Estimates, from a fitted model

ML-estimated melting point [K]
InAsTe 955
Tb2TiBi2O8 1618
Cr4H2O13 486
tellurium dichloride 481
KFeSiI4Cl3 585
Ca2Ni17 1570
Mn2SiIrS6 1394
Zr0.1N0.9 650
Ce3Ti 858
BaTb2O4 2351
MgP2 1277
TeTm2S 2139
LiFeCl3 (#194) 714
LuNi3Ge 1549
CoAlB (#62) 1553
La0.7Y0.3 1208
CoSeF7 460
palladium tetrachloride 386
K0.1Ba0.9O2 1402
Zn6Se5Br2 1254
NdGa5 1027
Ge2H2O3 503
SiMo (Pnma) 2282
IrLa2 1331